This document contains no calculations or measurements, only machine-learned estimates of what each named method would give. Some random noise has been added.

Next is silicon-site hafnium next to silicon-site platinum in zinc-blende SiGe (ordered alloy), where estimated hybrid DFT (HSE06) puts the E_bind for neutral defects (positive = bound) at about 1.1 eV.
The estimated hybrid DFT (HSE06) functional places the binding energy (positive if they attract) (between neutral defects) for the ($\mathrm{N_{Ge}}$–$\mathrm{O_{i}}$) defect complex in zinc-blende SiGe (an ordered alloy) at about 2.3 eV.
This section concerns a complex of Co in an interstitial position and W in an interstitial position (Co(i)–W(i)) in Ge (germanium), whose binding energy (positive if they attract) (between neutral defects) in estimated hybrid DFT (HSE06) is 0.8 eV.
In the case of diamond-cubic Ge (Fd-3m) containing an interstitial Zr atom attached to the B2V complex, the incremental binding energy (separate cluster and interstitial minus the combined complex, all neutral) from estimated hybrid DFT (HSE06) is 4.36 eV.
With the estimated hybrid DFT (HSE06) functional, the binding energy of the complex for neutral pair from neutral constituents (isolated defects minus complex) for interstitial Cr next to interstitial Nb in zinc-blende SiGe (F-43m, an ordered alloy) works out to 0.9 eV.
Question: For a defect pair of a beryllium atom occupying a germanium lattice site and a copper interstitial defect in zinc-blende SiGe (chemically ordered alloy), what is the binding energy Eb for neutral pair from neutral constituents (isolated defects minus complex) in estimated hybrid DFT (HSE06)? Answer: about 2.0 eV.
The entry for a substitutional Te impurity paired with a substitutional S impurity in Si-I records the estimated hybrid DFT (HSE06) E_bind (isolated defects minus complex) for neutral pair from neutral constituents as 2.3 eV.
The value we adopt for the estimated hybrid DFT (HSE06) E_b (neutral defects, > 0 is attractive) of the Pt_{Ge}–Wᵢ center in zinc-blende Si₀.₅Ge₀.₅ (F4̄3m, #216, an ordered alloy) is about 1.6 eV.
The short answer is that the estimated hybrid DFT (HSE06) binding energy (neutral pair from neutral constituents, > 0 is attractive) for a pair made of a substitutional Ti dopant and a substitutional Be dopant (Ti_Si–Be_Si) in diamond cubic silicon is about 1.0 eV.
The entry for a single Co interstitial added to a monovacancy with one B substituted in its first shell in silicon-I records the estimated hybrid DFT (HSE06) interstitial trapping energy (energy before capture minus energy after, neutral charge states throughout) as about 4.33 eV.
